Machine-learning estimates, not calculations

Compound; Symmetry; Case; Functional; Result
alpha-Al2O3; -; complex of sodium substituting for aluminum and interstitial copper; ML-HSE06; pair binding energy for neutral defects (isolated defects minus complex) 9.99 eV
wurtzite ZnO; P63mc; La on Zn's site next to Mn on Zn's site; surrogate HSE06; pair binding energy for (La_Zn-Mn_Zn) (q = +1) formed from La_Zn (q = +1) + Mn_Zn (q = 0) (isolated defects minus complex) 0.18 eV